Task: estimate the ML-DFT (r2SCAN) result for PbCu3WO5 [P1].
Answer: E_form -1.34 eV/atom

Task: estimate the ML-DFT (r2SCAN) result for YMg7NiPt7 [Cmmm, no. 65].
Answer: E_form -0.84 eV/atom

Task: estimate the ML-DFT (r2SCAN) result for Sr4Mg3Zn6Cu4 [I4/mmm].
Answer: E_form -0.12 eV/atom

Task: estimate the ML-r2SCAN+rVV10 result for Sc2TiSnO6 [R3m, no. 160].
Answer: E_form -3.14 eV/atom

Task: estimate the ML-DFT (r2SCAN) result for Zr9Pt2Zn [P4/mmm, no. 123].
Answer: E_form -0.42 eV/atom

Q: What does ML-DFT (r2SCAN) give for Ta4NiPb2O14 [P21, no. 4]?
A: The E_form is -2.48 eV/atom.

Q: What does ML-r2SCAN+rVV10 give for LaAlTeO6 [P2/m, no. 10]?
A: The E_form is -2.64 eV/atom.

Q: What does ML-DFT (r2SCAN) give for CuAu4Ga2 [Pm, no. 6]?
A: The E_form is -0.10 eV/atom.

Q: What does ML-DFT (r2SCAN) give for BaThPd2P2 [P63/mmc, no. 194]?
A: The E_form is -1.30 eV/atom.

Q: What does ML-hybrid DFT (HSE06) give for manganese metal [I41/amd, no. 141]?
A: The E_form is 0.00 eV/atom.

Q: What does ML-DFT (r2SCAN) give for La2Cu4InP3 [P-4m2, no. 115]?
A: The E_form is -0.75 eV/atom.

Q: What does ML-DFT (r2SCAN) give for Ga9Cu10Ge3Au2 [Immm, no. 71]?
A: The E_form is -0.03 eV/atom.